Estimated by a model fitted to DFT

ML-r²SCAN+rVV10 predicts that a CdCN2(01-12)/CaCN2(01-12) stack has a work of separation per unit area of 1.16 J/m^2.

ML-r²SCAN+rVV10 predicts that Pm-3m MgPd(110) on P-3m1 Ag2BaS2(0001) (remark: this method failed a lab check: work of separation) has a work of separation per unit area of 1.25 J/m^2.

ML-r²SCAN+rVV10 gives a HfH2(101)/SiS2(010) stack (remark: this method failed a lab check: work of separation) a work of separation per unit area of 0.36 J/m^2.

ML-r²SCAN+rVV10 predicts that Pnma MoGe2(100) on I4/mmm Pa(110) has a work of separation per unit area of 3.51 J/m^2.

ML-r²SCAN+rVV10 predicts that a Tc(0001)/IrSi(011) stack has a work of separation per unit area of 3.91 J/m^2.

ML-r²SCAN+rVV10 gives a V8N(100)/cubic C(110) stack (remark: this method failed a lab check: work of separation) a work of separation per unit area of 6.38 J/m^2.

ML-r²SCAN+rVV10 predicts that a CaIn2P2(0001)/AlAs(111)A stack has a work of separation per unit area of 1.22 J/m^2.

ML-r²SCAN+rVV10 predicts that a NbB(010)/HfB2(10-11) stack has a work of separation per unit area of 4.22 J/m^2.

ML-r²SCAN+rVV10 gives P-62m Pt2Ge(10-10) on Pm-3m YAg(110) a work of separation per unit area of 3.5 J/m^2.

ML-r²SCAN+rVV10 predicts that a MgSe2(110)/AlSb(110) stack has a work of separation per unit area of 1.01 J/m^2.

ML-r²SCAN+rVV10 gives Al(111) on a ScB2(10−11) substrate (remark: this method has passed no lab check, and failed one on pairs that react) an interface separation energy of 2.32 J/m^2.

ML-r²SCAN+rVV10 gives a ZrTe(10-10)/Nb5Te4(110) stack a work of separation per unit area of 0.46 J/m^2.